Estimates for ideal, clean interfaces

Hf₃AlN(001) [Cmcm] covered by Gd₂BiO₂(103) [I4/mmm]; ML-estimated r2SCAN+rVV10; work of separation: 2.4 J/m²
TmAu(111) [Pm3̄m] covered by Ta₅Si₃(110) [I4/mcm]; ML-estimated r2SCAN+rVV10; work of separation: 3.2 J/m²